Estimates for ideal, clean interfaces

- AuSn<sub>4</sub>(010) (Ccce)/Ti<sub>3</sub>AlC(100) (Pm-3m): surrogate r2SCAN+rVV10 work of separation 2.34 J/m2
- WSi<sub>2</sub>(110) (I4/mmm)/ZnS(0001)A (P6<sub>3</sub>mc): surrogate r2SCAN+rVV10 (remark: this method failed a lab check: work of separation) work of separation 1.36 J/m2